Estimated by a model fitted to DFT

3C-CSi, migration of the iron interstitial, q = +1 | surrogate r2SCAN meta-GGA | migration barrier 2.52 eV
monoclinic HfO2 in #14, complex formed by selenium on the oxygen site and tin on the hafnium site | ML-estimated HSE06 hybrid DFT | association energy (Se_O^{••••••} + Sn_Hf^{×} -> (Se_O–Sn_Hf)^{••••••}, positive means attraction) 0.3 eV